Estimates, from a fitted model

Each compound, then its ML-estimated direct gap [eV]
Na2CaFe2O5 | 2.40
CuBiMo₀.₀₅W₁.₉₅O₈ | 1.98
V₃FeO₉ | 2.24
AlSe | 3.05
KHfBr | 1.39
Pr₃FeRh₂O₉ | 1.38
Sr₃Tl₂Sn₂S₈ (I4̄3d) | 2.83
(InH₃NH₃)₃Bi₂Br₉ | 3.21
KBaSc₆AsS₁₃ | 2.16
CrAsS₄ | 1.72
Eu₃MnS₃Se | 1.61
ZnAlAsSe (R3m) | 2.53
CdHg2Te3 | 0.33
Si₀.₉Sn₀.₁S | 1.93
Ca₃GaP₃ | 1.51
SnAl6Te10 | 1.86
V₁.₂₇Fe₀.₇₃O₃ | 1.36
Si7Ni2P3Ir | 0.96
NaAsPt3Se8 | 1.30
Pr₂MgPtO₆ | 3.17
Cs4Re6S11.96Se1.04 (C2/c) | 1.28
GeIn6Te10 | 1.08
Ge0.3Si0.7Se2 | 2.44
TbCrS3 | 1.00